Output of a DFT surrogate for possibly hypothetical materials

Ba2MnPtO6 (space group No. 164)
functional: ML-r²SCAN+U
remark: without LO-TO splitting
highest zone-center phonon: 664 cm⁻¹

CsCdI3 (space group No. 194)
functional: ML-r²SCAN+U+rVV10
remark: without LO-TO splitting
highest zone-center phonon: 155 cm⁻¹

AgFeF4 (space group No. 14)
functional: ML-r2SCAN meta-GGA
remark: without LO-TO splitting
highest zone-center phonon: 558 cm⁻¹

AlVO4 (space group No. 63)
functional: ML-HSE06 hybrid DFT
remark: without LO-TO splitting
highest zone-center phonon: 1014 cm⁻¹